Surrogate-model predictions

Task: estimate the ML-r2SCAN+rVV10 result for D019 Ti₃Al(10-10) deposited on orthorhombic PtGe(001).
Answer: work of separation W_sep 3.58 J/m2

Task: estimate the ML-r2SCAN+rVV10 result for P4/mmm TiAlN2(110) [rock salt (100)] on I4/mcm Ta2B(001).
Answer: work of separation W_sep 3.46 J/m2

Q: What does ML-r2SCAN+rVV10 give for trigonal TiTe₂(0001) deposited on tetragonal Ti₃Ge(110)?
A: The work of separation W_sep is 1.36 J/m2.

Task: estimate the ML-r2SCAN+rVV10 result for hexagonal Ti₂GaC(0001) deposited on cubic ZrRu(110).
Answer: work of separation W_sep 4.54 J/m2

Q: What does ML-r2SCAN+rVV10 give for orthorhombic NiSi(001) deposited on InSe(0001) (P-6m2) (remark: this method failed a lab check: work of separation)?
A: The work of separation W_sep is 0.47 J/m2.

Task: estimate the ML-r2SCAN+rVV10 result for P6/mmm ThIr5(10-10) on Fm-3m PrH2(111).
Answer: work of separation W_sep 3.42 J/m2

Task: estimate the ML-r2SCAN+rVV10 result for B2 TlCl(110) deposited on monoclinic YTaO₄(001).
Answer: work of separation W_sep 0.66 J/m2

Task: estimate the ML-r2SCAN+rVV10 result for Pm-3m YbIn(100) on I41/a CaMoO4(001) (remark: this method failed a lab check: work of separation).
Answer: work of separation W_sep 1.63 J/m2

Task: estimate the ML-r2SCAN+rVV10 result for cubic HfN(100) deposited on orthorhombic Hf₃AlN(001).
Answer: work of separation W_sep 2.66 J/m2

Q: What does ML-r2SCAN+rVV10 give for trigonal PtS₂(0001) deposited on SnSe(100) (Pnma)?
A: The work of separation W_sep is 0.4 J/m2.

Task: estimate the ML-r2SCAN+rVV10 result for ferroelectric orthorhombic HfO₂(100) deposited on hexagonal MoTe₂(0001).
Answer: work of separation W_sep 0.32 J/m2

Q: What does ML-r2SCAN+rVV10 give for hexagonal VB₂(10-12) deposited on rhombohedral RbSmO₂(0001) (remark: this method failed a lab check: work of separation)?
A: The work of separation W_sep is 0.61 J/m2.

Q: What does ML-r2SCAN+rVV10 give for Zr(0001) on ZrO2(100) (polar orthorhombic hafnia structure) (remark: this method failed a lab check: a work of adhesion's change between two substrates)?
A: The work of separation W_sep is 2.66 J/m2.

Q: What does ML-r2SCAN+rVV10 give for the Ca(001)/W-terminated W₂B(001) interface (remark: this method has passed no lab check, and failed one on pairs that react)?
A: The work of separation W_sep is 2.49 J/m2.

Task: estimate the ML-r2SCAN+rVV10 result for orthorhombic Bi₂TeO₅(100) deposited on tetragonal Cu₂WS₄(001).
Answer: work of separation W_sep 0.28 J/m2

Task: estimate the ML-r2SCAN+rVV10 result for Pm-3m RuAl(110) on P41212 SiO2(101) (remark: this method failed a lab check: work of separation).
Answer: work of separation W_sep 2.36 J/m2